An isolated Ti solute atom in gold was studied in ML-r²SCAN, where its solution energy referenced to the solute's elemental chemical potential equals -1.16 eV.

Within ML-r²SCAN, a crystalline MoIrN₂ gate electrode on hafnium oxide, with 2 interfacial O atoms per nm² (remark: a learned potential made the glass; this method failed a lab check) is found to have an eWF of 4.71 eV.

Within ML-HSE, trigonal CsLaSe₂ (space group P3̄m1, trigonal) is found to have a predicted bandgap of 2.84 eV.

amorphous Ga27Si8As14Te51 was studied in ML-r²SCAN+rVV10 (remark: a learned potential made the glass), where its Young's modulus E equals 28.2 GPa.

Within ML-r²SCAN+rVV10, amorphous Hf48Nb29Co16Zr7 oxide (remark: a learned potential made the glass) is found to have a formation energy of -3.23 eV atom⁻¹.

Within ML-r²SCAN+rVV10 with HSE06 band edges, tetragonal strontium hydride bromide (001) on cubic lithium telluride (110) is found to have a valence band lineup (SrHBr measured from Li₂Te) of -1.72 eV.

Within ML-r²SCAN+rVV10, chalcopyrite silver aluminum telluride (101) covered by rhombohedral antimony(0001) (remark: this method failed a lab check) is found to have an ideal work of separation of 0.27 J/m^2.

Substitutional Ni on the Ag site (Ni_Ag) in monoclinic CaAgF₆ (space group C2/m, monoclinic) was studied in ML-r²SCAN with HSE06 band edges (remark: further charges may be stable), where its charge-state transition level (+1/0) referenced to the VBM equals 0.89 eV.

trigonal PbCuO₂ (space group P3̄m1, trigonal) was studied in ML-r²SCAN+U (remark: without LO-TO splitting), where its highest optical phonon frequency at Γ equals 612 1/cm.

monoclinic Sr₂Pa₂O₇ (space group P2₁, monoclinic) was studied in ML-r²SCAN, where its CBM effective mass equals 25.1 m0.

a TcCa gate electrode on zirconia was studied in ML-r²SCAN (remark: a learned potential made the glass), where its unrelaxed work of adhesion equals 3.03 J/m^2.

Within ML-r²SCAN+U+rVV10, tetragonal MnRb₂I₄ (space group I4̄2m, tetragonal) is found to have a predicted bandgap of 3.80 eV.